A machine-learned model estimated all of the following values to approximate the stated functional; they are not calculations or measurements. Some random noise has been added.

If you need the solute segregation energy (energy with the dopant at its preferred interface site less that with it in the semiconductor) for the PtGe2 (CaCl2 type)/Si(100) interface with sulfur occupying one Si site (remark: an idealized interface), ML-estimated r2SCAN gives about -2.5 eV.
Within ML-estimated HSE06, the E_bind (energy released on pairing) for neutral pair from neutral constituents for substitutional Mn complexed with substitutional Zr in diamond cubic Si (Fd3̄m) comes to about 1.8 eV.
Within the ML-estimated HSE06 approximation, the binding energy E_b (isolated defects minus complex) for neutral pair from neutral constituents for a vacancy of Ga next to B on Ga's site in zinc-blende GaP (F-43m) takes the value about 0.28 eV.
The ML-estimated r2SCAN energy of segregation (dopant at the optimal interface site minus dopant in the semiconductor) for an interface between V3Sn and Si(110) containing the silver interstitial (remark: an idealized interface) is -2.09 eV.
Entry for an interface between TiGa3 and Si(100) containing phosphorus at a site normally held by Si (remark: an idealized interface): ML-estimated r2SCAN segregation energy per dopant atom = about -0.8 eV.
For reference, the ML-estimated HSE06 pairing energy for neutral pair from neutral constituents (energy released on pairing) for a complex of Ag in an interstitial position and F in an interstitial position (Agᵢ–Fᵢ) in cuprite Cu₂O is 1.8 eV.
Applied to the complex formed when the N_i defect joins the Sb2V complex in diamond cubic Si (Fd-3m), ML-estimated HSE06 gives the interstitial detachment energy (cost of moving the added interstitial far from the cluster, all species neutral) as 2.4 eV.
For CrGe (FeSi type) on Si(111) with gallium substituting for Si at the interface (remark: an idealized interface), ML-estimated r2SCAN gives the interface segregation energy (referenced to the dopant inside the semiconductor, negative if the best interface site attracts it) as -1.1 eV.
The predicted minimum segregation energy (interface minus semiconductor interior, at the most favourable site) for an extra carbon atom between lattice sites at the interface of Pt3Si on SiGe(110) (remark: an idealized interface), using ML-estimated r2SCAN, is about -1.0 eV.
The ML-estimated HSE06 data give the association energy (neutral defects, positive means attraction) for Ta_{i}-Ru_{i} in CuAu-type In0.5Ga0.5As (ordered alloy structure) as about 2.2 eV.
With exchange and correlation described by ML-estimated HSE06, the binding energy (positive if they attract) (between neutral defects) for boron incorporated on the germanium sublattice adjacent to aluminum incorporated on the germanium sublattice in zincblende SiGe (an ordered alloy) is -0.2 eV.
ML-estimated r2SCAN puts the segregation energy (dopant energy at the best interface site minus that inside the semiconductor) for substitutional bismuth at the interface of PdGe on Si(100) (remark: an idealized interface) at -1.2 eV.
Next is an overlayer of Tl(0001) on PtCoO2(11-20) with 6.9e14 fluorine atoms per square centimetre at the buried interface (remark: not checked against measurements), where ML-estimated r2SCAN puts the relaxed work of adhesion at 1.19 J m⁻².
Estimated association energy for neutral pair from neutral constituents (positive = bound) for Hf_i-Zr_i in zinc-blende SiGe (F-43m, compositionally ordered alloy) (ML-estimated HSE06): 1.80 eV.
